Estimated by a model fitted to DFT

Calculations on Re on Hf's site next to Sr on Hf's site in monoclinic HfO2 (space group P21/c) with ML-estimated HSE06 (remark: shallow levels aren't counted) yield a (-3/-4) level measured from the valence band maximum of 5.6 eV.

With ML-predicted HSE06, we obtain for the Ca_Al substitutional defect immediately neighbouring one K atom in place of a host Al atom in α-Al2O3 (space group R-3c) (remark: shallow levels aren't counted) a E(-2/-3) − E_VBM of 2.69 eV.

With ML-HSE06, we obtain for Fe occupying one Si site with the Mg-on-Si substitution as its nearest neighbour in ZrSiO4 (space group I41/amd) (remark: shallow levels aren't counted) a transition level above valence band (+2/+1) of 0.29 eV.